Machine-learning estimates for materials that may not exist:

| Formula | Symmetry | Case | Method | Remark | Result |
|---|---|---|---|---|---|
| PtTe(0001) contact to Nd2O3(0001), fit 2 | - | - | ML-r2SCAN+rVV10 with HSE06 band edges | this method failed a lab check; 4f levels left out | Schottky barrier to the conduction band 3.38 eV |
| Mg-La-O glass (cation ratio Mg:La = 91:9) | - | - | ML-r2SCAN with HSE06's shift | a learned potential made the glass; this method failed a lab check | predicted band gap energy by the Tauc method 4.61 eV |
| Ca(N3)2 | Fddd | vacancy on the nitrogen sublattice | ML-r2SCAN with HSE06 band edges | further charges may be stable | E(0/-) - E_VBM 4.52 eV |
| In22.5P11.9Ba8.1O30N27.7 glass | - | - | ML-r2SCAN+rVV10 | a learned potential made the glass | Young's modulus E 74 GPa |